Machine-learning estimates, not calculations

With ML-estimated r2SCAN, we obtain for Co substituting C and migrating via a C vacancy, q = +3 in SiC [P63mc] (4H) a migration barrier of 5.23 eV.